Machine-learning estimates for real and hypothetical materials

ML-HSE06+SOC run on AlGaSb (18.75% Al)/AlGaAs (68.75% Al) heterojunction, strained to GaAs (001) (remark: this method failed a lab check) finished: barrier height for holes going from Al0.1875Ga0.8125Sb to Al0.6875Ga0.3125As = 1.49 eV
ML-HSE06+SOC run on AlAs/Sn heterojunction, strained to InP (001) (remark: this method failed a lab check) finished: barrier height for holes going from AlAs to Sn = -0.99 eV
ML-HSE06+SOC run on AlGaAs (18.75% Al)/AlAsSb (43.75% Sb) heterojunction, strained to InP (001) (remark: this method failed a lab check) finished: barrier height for holes going from Al0.1875Ga0.8125As to AlAs0.5625Sb0.4375 = 0.15 eV
ML-HSE06+SOC run on SiGe (34.375% Ge)/SiGe (21.875% Ge) heterojunction, strained to Si (001) (remark: this method failed a lab check) finished: barrier height for holes going from Si0.65625Ge0.34375 to Si0.78125Ge0.21875 = 0.13 eV
ML-HSE06+SOC run on In0.125Al0.875Sb/In0.9375Al0.0625As on InP(001) (remark: this method failed a lab check) finished: barrier height for holes going from In0.125Al0.875Sb to In0.9375Al0.0625As = 0.48 eV
ML-HSE06+SOC run on MgS/SiGe (21.875% Ge) heterojunction, strained to Ge (110) (remark: this method failed a lab check) finished: barrier height for holes going from MgS to Si0.78125Ge0.21875 = -2.32 eV
ML-HSE06+SOC run on HgCdTe (12.5% Hg)/CdTe heterojunction, strained to Hg0.1875Zn0.25Cd0.4375Mg0.125Te (001) (remark: this method failed a lab check) finished: barrier height for holes going from Hg0.125Cd0.875Te to CdTe = 0.08 eV
ML-HSE06+SOC run on AlSb/InAlSb (43.75% In) heterojunction, strained to InAs (001) (remark: this method failed a lab check) finished: barrier height for holes going from AlSb to In0.4375Al0.5625Sb = -0.32 eV